Machine-learning estimates for possibly hypothetical materials

[an ML model of a dielectric-dependent hybrid + spin-orbit coupling] Ba0.5Sr0.5TiO3/Sr0.5Pb0.5Hf0.75Ge0.25O3 on LSAT(001) (remark: this method failed a lab check): CBO (second layer − the first layer) = 1.4 eV
[an ML model of a dielectric-dependent hybrid + spin-orbit coupling] β-(AlxGa1−x)2O3 (x = 0.75)/β-AlInxGa1−xO3 (x = 0.25) heterostructure, coherently strained to (001)-oriented β-AlGaO3 (remark: this method failed a lab check): CBO (second layer − the first layer) = -0.9 eV
[an ML model of a dielectric-dependent hybrid + spin-orbit coupling] NaTaxSb1−xO3 (x = 0.25)/NaTaxSb1−xO3 (x = 0.5) heterostructure, coherently strained to (001)-oriented LaAl0.75Ga0.25O3 (remark: this method failed a lab check): CBO (second layer − the first layer) = 0.9 eV
[an ML model of a dielectric-dependent hybrid + spin-orbit coupling] BaHfxTi1−xO3 (x = 0.25)/NaSbO3 heterostructure, coherently strained to (001)-oriented Na0.5Ag0.5SbO3 (remark: this method failed a lab check): CBO (second layer − the first layer) = -0.8 eV
[an ML model of a dielectric-dependent hybrid + spin-orbit coupling] AgTa0.75Nb0.25O3/Ba0.5Sr0.5TiO3 on BaSn0.5Ge0.5O3(001) (remark: this method failed a lab check): CBO (second layer − the first layer) = 0.0 eV
[an ML model of a dielectric-dependent hybrid + spin-orbit coupling] β-Al0.25In0.5Ga1.25O3/β-Al0.75In0.5Ga0.75O3 heterostructure, coherently strained to (−201)-oriented β-Ga2O3 (remark: this method failed a lab check): CBO (second layer − the first layer) = 0.2 eV
[an ML model of a dielectric-dependent hybrid + spin-orbit coupling] β-(AlxGa1−x)2O3 (x = 0.75)/β-Ga2O3 heterostructure, coherently strained to (010)-oriented β-In0.25Ga1.75O3 (remark: this method failed a lab check): CBO (second layer − the first layer) = -1.4 eV
[an ML model of a dielectric-dependent hybrid + spin-orbit coupling] La0.5Bi0.5InO3/NaSbO3 on LaAlO3(001) (remark: this method failed a lab check): CBO (second layer − the first layer) = -1.8 eV
[an ML model of a dielectric-dependent hybrid + spin-orbit coupling] SrZr0.75Hf0.25O3/K0.5Ag0.5Ta0.5Nb0.5O3 on BiScO3(001) (remark: this method failed a lab check): CBO (second layer − the first layer) = -2.2 eV
[an ML model of a dielectric-dependent hybrid + spin-orbit coupling] NaxAg1−xTaO3 (x = 0.5)/SrHfxSn1−xO3 (x = 0.75) heterostructure, coherently strained to (001)-oriented PrScO3 (remark: this method failed a lab check): CBO (second layer − the first layer) = 2.3 eV
[an ML model of a dielectric-dependent hybrid + spin-orbit coupling] β-(AlxGa1−x)2O3 (x = 0.625)/β-Al0.75In0.5Ga0.75O3 heterostructure, coherently strained to (−201)-oriented β-AlIn0.25Ga0.75O3 (remark: this method failed a lab check): CBO (second layer − the first layer) = -0.9 eV
[an ML model of a dielectric-dependent hybrid + spin-orbit coupling] PbZr0.25Ti0.75O3/KNbO3 on LaInO3(001) (remark: this method failed a lab check): CBO (second layer − the first layer) = -0.4 eV
[an ML model of a dielectric-dependent hybrid + spin-orbit coupling] SrGeO3/KxAg1−xNbO3 (x = 0.5) heterostructure, coherently strained to (001)-oriented NdGaO3 (remark: this method failed a lab check): CBO (second layer − the first layer) = 0.6 eV
[an ML model of a dielectric-dependent hybrid + spin-orbit coupling] Ba0.5Pb0.5Hf0.75Ti0.25O3/BaHfxGe1−xO3 (x = 0.25) heterostructure, coherently strained to (001)-oriented NdGaO3 (remark: this method failed a lab check): CBO (second layer − the first layer) = -0.6 eV
[an ML model of a dielectric-dependent hybrid + spin-orbit coupling] SrHfO3/BiInO3 heterostructure, coherently strained to (001)-oriented LSAT (remark: this method failed a lab check): CBO (second layer − the first layer) = -1.5 eV
[an ML model of a dielectric-dependent hybrid + spin-orbit coupling] β-AlxIn1−xGaO3 (x = 0.5)/β-(AlxGa1−x)2O3 (x = 0.25) heterostructure, coherently strained to (001)-oriented β-Al0.5Ga1.5O3 (remark: this method failed a lab check): CBO (second layer − the first layer) = 0.5 eV
[an ML model of a dielectric-dependent hybrid + spin-orbit coupling] PbZr0.75Ti0.25O3/Ba0.5Pb0.5Hf0.25Sn0.75O3 on LaScO3(001) (remark: this method failed a lab check): CBO (second layer − the first layer) = 0.2 eV
[an ML model of a dielectric-dependent hybrid + spin-orbit coupling] PbHfxSn1−xO3 (x = 0.25)/KNbO3 heterostructure, coherently strained to (001)-oriented SrHfO3 (remark: this method failed a lab check): CBO (second layer − the first layer) = -1.1 eV
[an ML model of a dielectric-dependent hybrid + spin-orbit coupling] β-AlGaO3/β-AlIn0.25Ga0.75O3 on β-Al0.25Ga1.75O3(010) (remark: this method failed a lab check): CBO (second layer − the first layer) = -0.5 eV
[an ML model of a dielectric-dependent hybrid + spin-orbit coupling] KxNa1−xTaO3 (x = 0.5)/AgTaxNb1−xO3 (x = 0.5) heterostructure, coherently strained to (001)-oriented Ba0.5Ca0.5HfO3 (remark: this method failed a lab check): CBO (second layer − the first layer) = -0.4 eV
[an ML model of a dielectric-dependent hybrid + spin-orbit coupling] KTaxNb1−xO3 (x = 0.25)/BaxPb1−xZrO3 (x = 0.5) heterostructure, coherently strained to (001)-oriented KNbO3 (remark: this method failed a lab check): CBO (second layer − the first layer) = 1.6 eV
[an ML model of a dielectric-dependent hybrid + spin-orbit coupling] β-(InxGa1−x)2O3 (x = 0.125)/β-(AlxGa1−x)2O3 (x = 0.75) heterostructure, coherently strained to (−201)-oriented β-Al1.25Ga0.75O3 (remark: this method failed a lab check): CBO (second layer − the first layer) = 1.4 eV
[an ML model of a dielectric-dependent hybrid + spin-orbit coupling] BiAlO3/YAlxSc1−xO3 (x = 0.75) heterostructure, coherently strained to (001)-oriented NdScO3 (remark: this method failed a lab check): CBO (second layer − the first layer) = 3.1 eV
[an ML model of a dielectric-dependent hybrid + spin-orbit coupling] YInO3/KTaxSb1−xO3 (x = 0.75) heterostructure, coherently strained to (001)-oriented KTa0.25Sb0.75O3 (remark: this method failed a lab check): CBO (second layer − the first layer) = -1.1 eV
[an ML model of a dielectric-dependent hybrid + spin-orbit coupling] AgTaO3/KTaO3 heterostructure, coherently strained to (001)-oriented SrTiO3 (remark: this method failed a lab check): CBO (second layer − the first layer) = -0.2 eV
[an ML model of a dielectric-dependent hybrid + spin-orbit coupling] LaAlxSc1−xO3 (x = 0.75)/BaxSr1−xTiO3 (x = 0.5) heterostructure, coherently strained to (001)-oriented LaScO3 (remark: this method failed a lab check): CBO (second layer − the first layer) = -2.3 eV
[an ML model of a dielectric-dependent hybrid + spin-orbit coupling] LaAlxSc1−xO3 (x = 0.75)/BaxCa1−xHfO3 (x = 0.5) heterostructure, coherently strained to (001)-oriented LaAl0.75Sc0.25O3 (remark: this method failed a lab check): CBO (second layer − the first layer) = -0.4 eV
[an ML model of a dielectric-dependent hybrid + spin-orbit coupling] PbZrO3/PbHfO3 heterostructure, coherently strained to (001)-oriented Ba0.5Sr0.5HfO3 (remark: this method failed a lab check): CBO (second layer − the first layer) = 0.0 eV
[an ML model of a dielectric-dependent hybrid + spin-orbit coupling] β-AlGaO3/β-In0.5Ga1.5O3 on β-Al0.5Ga1.5O3(−201) (remark: this method failed a lab check): CBO (second layer − the first layer) = -1.1 eV
[an ML model of a dielectric-dependent hybrid + spin-orbit coupling] SrSnO3/AgTaO3 on SrTiO3(001) (remark: this method failed a lab check): CBO (second layer − the first layer) = -0.2 eV
[an ML model of a dielectric-dependent hybrid + spin-orbit coupling] LaAlxLu1−xO3 (x = 0.75)/NaSbO3 heterostructure, coherently strained to (001)-oriented Ba0.5Pb0.5TiO3 (remark: this method failed a lab check): CBO (second layer − the first layer) = -3.8 eV
[an ML model of a dielectric-dependent hybrid + spin-orbit coupling] BaSnO3/LaxY1−xScO3 (x = 0.5) heterostructure, coherently strained to (001)-oriented BaSnO3 (remark: this method failed a lab check): CBO (second layer − the first layer) = 3.5 eV